However they are worded, all statements below give machine-learned estimates of the named method's results, not calculations or measurements. Some random noise has been added.

As for an overlayer of Rh(111) on β-YF3-type YF3(010) with Cl at 2/3 monolayer coverage at the buried interface (remark: not checked against measurements), the relaxed interfacial work of separation with surrogate r2SCAN comes out at 0.0 J/m².
Within surrogate r2SCAN+rVV10, the work of adhesion (energy per area to part the interface into relaxed surfaces, leaving the impurity where the energy is lower) for a layer of Rh(111) on a substrate of rutile-type IrO2(110) with 1.7 Cl atoms per square nanometre sandwiched between them (remark: this method has passed no lab check, and failed one on pairs that react) comes to about 1.9 J/m2.
Surrogate r2SCAN+rVV10 | Cr(110) on matlockite-type LaOBr(001) with Cr at 11.6 atoms per nm² between them (remark: this method failed a lab check: a work of adhesion's change between two substrates) | work of adhesion (energy per area to part the interface into relaxed surfaces, leaving the impurity where the energy is lower) | 0.7 J/m²
Using surrogate r2SCAN+rVV10, we find that the impurity-modified work of separation for TiN(001) bonded to caesium chloride-type RuSi(110) with Cl at 0.50 monolayer coverage in between (remark: this method has passed no lab check, and failed one on pairs that react) is 1.51 J/m2.
Turning to a layer of Sb(0001) on a substrate of CuAl2-type W2B(101) with Cl at 1.83 monolayer coverage sandwiched between them (remark: this method has passed no lab check, and failed one on pairs that react), the surrogate r2SCAN+rVV10 work of adhesion (energy per area to part the interface into relaxed surfaces, leaving the impurity where the energy is lower) amounts to about 0.3 J/m².
The relaxed interfacial work of separation obtained with surrogate r2SCAN for the RuAl(110)/aluminium diboride-type YB2(10-11) interface after the addition of H at 1/4 monolayer coverage (remark: not checked against measurements) is 2.7 J/m².
System: an interface holding Cl at 10.5 atoms per nm² between Ni(001) and SrO-ended cubic perovskite-type SrTiO3(001) (remark: not checked against measurements); functional: surrogate r2SCAN; work of adhesion (energy per area to part the interface into relaxed surfaces, leaving the impurity where the energy is lower): about 0.4 J/m².
For the relaxed separation energy per unit area for polar orthorhombic hafnia-type ZrO2(210) coated with Na(110), with 1.1e15 Cl atoms per square centimetre at the boundary (remark: not checked against measurements), the surrogate r2SCAN value is about 1.39 J/m2.
In this work, the relaxed work of separation (cost per unit area of detaching the film, with the impurity on the more favourable face) for Ba(110) on Zr-ended aluminium diboride-type ZrB2(0001) with 1.1e15 atoms/cm² of F trapped beneath the film (remark: this method has passed no lab check, and failed one on pairs that react) at the surrogate r2SCAN+rVV10 level is 1.02 J/m2.
Next is Bi(0001)/A-type sesquioxide-type La2O3(0001) with 10.0 H atoms per square nanometre between film and substrate (remark: this method failed a lab check: a work of adhesion's change between two substrates), where surrogate r2SCAN+rVV10 puts the relaxed separation work at about 0.2 J/m².
Modelling Sb(0001) on Mo-ended cubic perovskite-type SrMoO3(001) with S at an areal density of 8.8 nm^-2 where the two meet (remark: not checked against measurements) with surrogate r2SCAN, one finds that the relaxed separation work (lower of the values for leaving the impurity on the film or on the substrate) is 0.11 J/m2.
System: the Ba(110)/Sc2O3(110) (bixbyite structure) boundary decorated with 1.88 ML of F (remark: this method failed a lab check: a work of adhesion's change between two substrates); functional: surrogate r2SCAN+rVV10; relaxed separation work: about 1.2 J/m².
